At the ML-r2SCAN+rVV10 level, Ti3AlN(100) covered by Ru5Si3(110) (remark: this method failed a lab check) shows a work of separation of 4.54 J/m².
At the ML-r2SCAN+rVV10 level, Co2MnSi(110) covered by Nb3B4(001) (remark: this method failed a lab check) shows a work of separation of 4.25 J/m².
At the ML-r2SCAN+rVV10 level, PrMg2(100) covered by CoSi(100) (remark: this method failed a lab check) shows a work of separation of 2.67 J/m².
At the ML-r2SCAN+rVV10 level, ZrRu(110) covered by rhombohedral Al2O3(0001), coincidence cell 2 (remark: this method failed a lab check) shows a work of separation of 2.04 J/m².
According to ML-r2SCAN+rVV10, Cu2MgSiSe4(010) covered by Cu2CdSnS4(001) (remark: this method failed a lab check) has a work of separation of 0.61 J/m².
At the ML-r2SCAN+rVV10 level, WS2(0001) covered by Pb2ZrTiO6(110) [perovskite (100)] (remark: this method failed a lab check) shows a work of separation of 0.50 J/m².
According to ML-r2SCAN+rVV10, CaMg2As2(0001) covered by CsF(100) (remark: this method failed a lab check) has a work of separation of 0.66 J/m².
At the ML-r2SCAN+rVV10 level, BaAgP(10-10) covered by Nb5Si3(101) (remark: this method failed a lab check) shows a work of separation of 1.91 J/m².
According to ML-r2SCAN+rVV10, SrGa2Te4(110) covered by cubic HfO2(110), coincidence cell 2 (remark: this method failed a lab check) has a work of separation of 0.67 J/m².
According to ML-r2SCAN+rVV10, Ru2B3(10-11) covered by HgI2(001), coincidence cell 2 (remark: this method failed a lab check) has a work of separation of 1.14 J/m².
At the ML-r2SCAN+rVV10 level, hexagonal GaN(10-10) covered by TiSi2(111) [Fddd] (remark: this method failed a lab check) shows a work of separation of 1.96 J/m².
According to ML-r2SCAN+rVV10, Sr3Ti2O7(001) covered by BaCu4S3(011) (remark: this method failed a lab check) has a work of separation of 0.76 J/m².
At the ML-r2SCAN+rVV10 level, P42/mnm IrO2(110) on Fd-3m Si(111) (remark: this method failed a lab check) shows a work of separation of 3.61 J/m².
At the ML-r2SCAN+rVV10 level, Si(111) covered by Ni3Sn4(001), coincidence cell 2 (remark: this method failed a lab check) shows a work of separation of 2.31 J/m².
According to ML-r2SCAN+rVV10, Mg3Nb6O11(01-12) covered by BiF3(010) (remark: this method failed a lab check) has a work of separation of 2.09 J/m².
According to ML-r2SCAN+rVV10, Na2Se(110) covered by InSb(110) (remark: this method failed a lab check) has a work of separation of 0.54 J/m².
According to ML-r2SCAN+rVV10, CaHBr(001) covered by NaCl(110), coincidence cell 2 (remark: this method failed a lab check) has a work of separation of 0.19 J/m².
According to ML-r2SCAN+rVV10, Fm-3m Cu(110) on P21/c As2Se3(010), fit 2 (remark: this method failed a lab check) has a work of separation of 1.32 J/m².
At the ML-r2SCAN+rVV10 level, TaVO5(100) covered by HfN(100) (remark: this method failed a lab check) shows a work of separation of 1.92 J/m².
At the ML-r2SCAN+rVV10 level, P63/mmc Mg(10-11) on P-3m1 Co2AlSi2(0001) (remark: this method failed a lab check) shows a work of separation of 2.12 J/m².
According to ML-r2SCAN+rVV10, I4/mmm Ba3In2O6(001) on P-3m1 CaMg2N2(10-11) (remark: this method failed a lab check) has a work of separation of 1.25 J/m².
At the ML-r2SCAN+rVV10 level, K2HgO2(001) covered by SrF2(111), coincidence cell 2 (remark: this method failed a lab check) shows a work of separation of 0.24 J/m².
At the ML-r2SCAN+rVV10 level, Y2MoO6(100) covered by Ca3SiO(100) (remark: this method failed a lab check) shows a work of separation of 1.52 J/m².
At the ML-r2SCAN+rVV10 level, AlAs(100) covered by Pm(0001) (remark: this method failed a lab check) shows a work of separation of 2.59 J/m².